All results below come from a machine-learned surrogate that estimates what the named method would give; none is a calculation or measurement. Some random noise has been added.

As for Os (0001) deposited over 4.6e14 atoms/cm² of titanium on C-terminated WC (0001) (remark: this method has passed no lab check, and failed one on pairs that react), the relaxed work of separation (cost per unit area of detaching the film, with the impurity on the more favourable face) with surrogate r²SCAN+rVV10 comes out at 2.7 J/m².
We report the surrogate r2SCAN relaxed film-substrate work of separation for Pd (001) deposited over 13.3 hydrogen atoms per square nanometre on β-silicon nitride-type Si₃N₄ (0001) (remark: not checked against measurements) as 1.3 J/m².
The entry for Cr on Si's site next to interstitial Na in diamond cubic Si (Fd-3m) records the surrogate HSE06 complex binding energy (positive = bound) for neutral pair from neutral constituents as about 1.7 eV.
For the work of separation for the Al (001)/ReB₂ (101̄0) junction incorporating an amount of zirconium equivalent to 0.50 ML (remark: not checked against measurements), the surrogate r2SCAN value is 3.31 J/m².
Checked the surrogate HSE06 binding energy (positive if they attract) (between neutral defects) for Al on Sr's site next to Cr on Sr's site in tetragonal SrTiO3 (I4/mcm) and got 0.0 eV.
At the surrogate HSE06 level, the complex binding energy (neutral pair from neutral constituents, energy cost of separating the pair) for Ag on Si's site next to Bi on Si's site in diamond cubic Si (Fd-3m) is 1.7 eV.
We consider Au (001) on YF₃ (111) with sulfur at 5.0 atoms per nm² trapped beneath the film (remark: not checked against measurements), for which the surrogate r2SCAN work of separation (relaxed separated slabs minus the joined interface, per unit area, with the impurity on its preferred side) is 0.07 J/m².
Next is S on Si's site next to interstitial H in zinc-blende SiGe (F-43m, an ordered alloy), where surrogate HSE06 puts the binding energy Eb (> 0 is attractive) for neutral pair from neutral constituents at 1.6 eV.
The surrogate r2SCAN number for the relaxed separation energy per unit area of Co (0001) on Ta₂O₅ (100) with 2.5 atoms/nm² of carbon trapped beneath the film (remark: not checked against measurements) is 1.1 J/m².
For the segregation energy (dopant energy at the best interface site minus that inside the semiconductor) for the Ti₂AlN/Si (100) heterointerface hosting substitutional tin on the Si site (remark: an idealized interface), the surrogate r2SCAN value is about -0.7 eV.
For Hf on Ge's site next to Sr on Si's site in zinc-blende SiGe (F-43m, an ordered alloy), the surrogate HSE06 binding energy of the complex (positive = bound) for neutral pair from neutral constituents is 2.5 eV.
If surrogate r2SCAN is used for the W (110)/Si-terminated CoSi (111) interface with carbon at a dose of 1.2e15 cm^-2 (remark: not checked against measurements), the resulting work of separation (relaxed, with the impurity staying on whichever surface gives the lower energy) is 2.66 J/m².
Evaluating the segregation energy (negative when the best interface site is more stable than a site inside the semiconductor) for one nitrogen atom in an interstitial position in the interfacial region of Cr₃Ga/Si (100) (remark: an idealized interface) with surrogate r2SCAN gives -1.4 eV.
Using surrogate r2SCAN, we find that the segregation energy (negative when the best interface site is more stable than a site inside the semiconductor) for the As_Si substitutional defect at the Si (110) face beneath a layer of Zr₅Te₄ (relaxed from COD 8101423) (remark: an idealized interface) is about -0.9 eV.
Using surrogate HSE06, we find that the binding energy of the complex (neutral pair from neutral constituents, positive if bound) for Li at the B position next to the H interstitial in hexagonal BN is about 5.7 eV.
For interstitial silver complexed with a carbon substitutional on zirconium in zircon (ZrSiO4), surrogate HSE06 gives the association energy (energy released on pairing) for neutral pair from neutral constituents as 3.2 eV.
